compound; space group; case; method; result
Y4Pt3Te; Pmm2; -; ML-DFT-r2SCAN; bare plasma frequency ωpl 3.3 eV
SrTe2O4; I4_1/a, tetragonal; (101) slab, from the bulk band edges; ML-DFT-r2SCAN; valence band maximum below the vacuum level 5.1 eV